Within an ML model of a dielectric-dependent hybrid + spin-orbit coupling, AgNbO3/CaHf0.25Sn0.75O3 on NdGaO3(001) (remark: this method failed a lab check) is found to have an electron barrier from the first layer into the second of 2.23 eV.
BaₓSr₁₋ₓHfO₃ (x = 0.5)/Y₀.₅Bi₀.₅Sc₀.₂₅Lu₀.₇₅O₃, pseudomorphic on BiScO₃(001) was studied in an ML model of a dielectric-dependent hybrid + spin-orbit coupling (remark: this method failed a lab check), where its electron barrier from the first layer into the second equals -0.30 eV.
Ba₀.₅Pb₀.₅Hf₀.₂₅Sn₀.₇₅O₃/BiInO₃, pseudomorphic on LaScO₃(001) was studied in an ML model of a dielectric-dependent hybrid + spin-orbit coupling (remark: this method failed a lab check), where its electron barrier from the first layer into the second equals -0.06 eV.
Ba₀.₅Sr₀.₅Sn₀.₂₅Ge₀.₇₅O₃/LaGaO₃, pseudomorphic on PbTiO₃(001) was studied in an ML model of a dielectric-dependent hybrid + spin-orbit coupling (remark: this method failed a lab check), where its electron barrier from the first layer into the second equals 3.54 eV.
PbHfₓSn₁₋ₓO₃ (x = 0.75)/BaₓPb₁₋ₓSnO₃ (x = 0.5), pseudomorphic on LaAl₀.₅Y₀.₅O₃(001) was studied in an ML model of a dielectric-dependent hybrid + spin-orbit coupling (remark: this method failed a lab check), where its electron barrier from the first layer into the second equals -0.81 eV.
Within an ML model of a dielectric-dependent hybrid + spin-orbit coupling, KNbO₃/KTaₓSb₁₋ₓO₃ (x = 0.5), pseudomorphic on Sr₀.₅Pb₀.₅Zr₀.₂₅Sn₀.₇₅O₃(001) (remark: this method failed a lab check) is found to have an electron barrier from the first layer into the second of 1.29 eV.
Within an ML model of a dielectric-dependent hybrid + spin-orbit coupling, AlScO₃/PbTiO₃, pseudomorphic on Ca₀.₅Pb₀.₅SnO₃(001) (remark: this method failed a lab check) is found to have an electron barrier from the first layer into the second of -2.56 eV.
Within an ML model of a dielectric-dependent hybrid + spin-orbit coupling, KNbₓSb₁₋ₓO₃ (x = 0.5)/KTaO₃, pseudomorphic on SrTiO₃(001) (remark: this method failed a lab check) is found to have an electron barrier from the first layer into the second of -0.81 eV.